ML estimates for materials that may not exist:

- rhombohedral AgGaO2 in #166, germanium at the gallium position (Ge_Ga): ML-r2SCAN, against HSE06's band edges deepest defect level measured from the nearest band edge 0.193 eV
- Y2W3O12 in Pbcn, interstitial H: ML-r2SCAN, against HSE06's band edges deepest defect level measured from the nearest band edge 1.77 eV